crystal  symmetry  theory  remark  result
GaInO<sub>5</sub>Sr<sub>2</sub>  Pnma, #62  ML-r²SCAN  -  hole mass 1.10 m_e
CaMg<sub>2</sub>/c-BN(001) interface  -  ML-r²SCAN with HSE06 band edges  this method failed a lab check  electron barrier 3.16 eV
Y<sub>0.8</sub>Ga<sub>0.2</sub>O<sub>1.5</sub> in contact with 4H-SiC  -  ML-r²SCAN with hybrid band edges  a learned potential made the glass; this method failed a lab check  electron barrier -0.09 eV
Al<sub>2</sub>Ba<sub>3</sub>O<sub>8</sub>Ti  P-3m1, #164  ML-r²SCAN+U  -  formation energy -3.30 eV per atom